Neural-network predictions for known or invented materials

Within ML-r²SCAN, Ta6Mo5Co in Immm is found to have a free-carrier plasma frequency of 4.59 eV.